# A fitted model's guesses for possibly hypothetical materials (not simulated directly)

[ML-r²SCAN+U] BaMnTeO6 (P1): high-frequency relative permittivity = 4.07
[ML-r²SCAN] (101) Li2CdGeO4 surface (Pmn2_1, No. 31): surface formation energy = 0.77 J/m²
[an ML model of a dielectric-dependent hybrid + spin-orbit coupling] PbSn0.5Ti0.5O3/LaScO3 interface, strained to SrTiO3 (001) (remark: this method failed a lab check): barrier height for holes going from PbSn0.5Ti0.5O3 to LaScO3 = 0.80 eV
[ML-r²SCAN] NaLiAl2TiSi3O12 (P21): isotropic average of the lattice thermal conductivity tensor at 300 K without isotopic disorder (phonon Boltzmann equation, r2SCAN meta-GGA) = 3.01 W/m-K